Within ML-r2SCAN+U, the (100) surface of Sc2NiO4 (P42/ncm) (from the bulk band edges) is found to have an ionization energy of 5.91 eV. Within ML-HSE06, the (102) face of tetragonal BeMg3S4 (I-42m) (from the bulk band edges) is found to have an ionization energy of 7.11 eV. The (110) face of cubic HoPdSb (F-43m) (from the bulk band edges) was studied in ML-r2SCAN (remark: 4f levels left out), where its ionization energy equals 3.71 eV. The (100) face of monoclinic N3Na (C2/m) (from the bulk band edges) was studied in ML-r2SCAN, where its ionization energy equals 5.90 eV. The (11-20) face of trigonal F6GaInNi (P312) (from the bulk band edges) was studied in ML-r2SCAN, where its ionization energy equals 6.38 eV. The (010) face of monoclinic O5SiTl2 (P2_1/c) (from the bulk band edges) was studied in ML-HSE06, where its ionization energy equals 8.14 eV. Within ML-r2SCAN+U, the (3-2-11) face of trigonal AlMo5O9 (P-3) (from the bulk band edges) is found to have an ionization energy of 5.40 eV. Within ML-HSE06, the (-111) face of triclinic CsF4O3ScW (P1) (from the bulk band edges) is found to have an ionization energy of 9.12 eV. The (100) face of monoclinic Ag3Rb3Sb2 (C2/c) (from the bulk band edges) was studied in ML-HSE06, where its ionization energy equals 2.78 eV. The (001) face of alpha-BaP2Zn2 (from the bulk band edges) was studied in ML-r2SCAN, where its ionization energy equals 3.66 eV. The (10-10) surface of Ca3CoAs2O9 (P63/mmc) (from the bulk band edges) was studied in ML-HSE06, where its ionization energy equals 5.87 eV. Within ML-HSE06, the (101) face of tetragonal AgFSrTe (P4/nmm) (from the bulk band edges) is found to have an ionization energy of 4.46 eV. Within ML-HSE06, the (001) surface of HgCd3Te4 (P-4m2) (from the bulk band edges) is found to have an ionization energy of 5.44 eV. Within ML-r2SCAN, the (001) face of monoclinic K8Mn2O21U3 (C2/m) (from the bulk band edges) is found to have an ionization energy of 4.85 eV. The (010) face of orthorhombic Ba3H2O6Si2 (Pmn2_1) (from the bulk band edges) was studied in ML-HSE06, where its ionization energy equals 5.55 eV. Within ML-r2SCAN+rVV10, the (10-14) face of rhombohedral K3NpSe8Y3 (R-3m) (from the bulk band edges) is found to have an ionization energy of 4.92 eV. The (010) face of monoclinic B2LiO6Rb2Sm (P2_1/c) (from the bulk band edges) was studied in ML-HSE06 (remark: 4f levels left out), where its ionization energy equals 6.29 eV. The (01-1) surface of Ti2H7LuO8S (P-1) (from the bulk band edges) was studied in ML-HSE06, where its ionization energy equals 6.81 eV. Within ML-HSE06, the (20-3) face of monoclinic CoF4Sn (C2) (from the bulk band edges) is found to have an ionization energy of 6.89 eV. The (110) surface of BiIrTe (P213) (from the bulk band edges) was studied in ML-r2SCAN, where its ionization energy equals 4.79 eV. Within ML-r2SCAN+rVV10, the (001) surface of Nd2Cd5S8 (P2/m) (from the bulk band edges) (remark: 4f levels left out) is found to have an ionization energy of 6.09 eV. The (100) face of monoclinic As3Ca2PSi2 (C2) (from the bulk band edges) was studied in ML-r2SCAN, where its ionization energy equals 4.73 eV. The (11-20) face of rhombohedral Ca2PbSe3SnTe (R3m) (from the bulk band edges) was studied in ML-r2SCAN, where its ionization energy equals 4.15 eV. Within ML-HSE06, the (10-1) face of monoclinic BaMnO6Se2 (C2/c) (from the bulk band edges) is found to have an ionization energy of 6.22 eV. The (11-20) face of hexagonal Nb2O9Pb3Sr (P6_3/m) (from the bulk band edges) was studied in ML-r2SCAN, where its ionization energy equals 5.16 eV. Within ML-r2SCAN, the (112) surface of BaLu2O4 (Cmcm) (from the bulk band edges) is found to have an ionization energy of 4.38 eV. The (01-12) face of rhombohedral O3PbZr (R-3) (from the bulk band edges) was studied in ML-HSE06, where its ionization energy equals 5.51 eV. The (100) face of orthorhombic Cu2FePbSe4 (Pmn2_1) (from the bulk band edges) was studied in ML-r2SCAN+rVV10, where its ionization energy equals 5.15 eV. The (001) face of orthorhombic Bi2O9U2 (Pbcn) (from the bulk band edges) was studied in ML-HSE06, where its ionization energy equals 6.54 eV. The (001) face of inverse trirutile Cr2O6Te (from the bulk band edges) was studied in ML-r2SCAN+U, where its ionization energy equals 5.80 eV. The (010) face of monoclinic LiSSeTl (Cc) (from the bulk band edges) was studied in ML-r2SCAN+rVV10, where its ionization energy equals 6.09 eV. Within ML-r2SCAN, the (001) face of monoclinic Cu6P2S3Se5 (Pm) (from the bulk band edges) is found to have an ionization energy of 4.90 eV.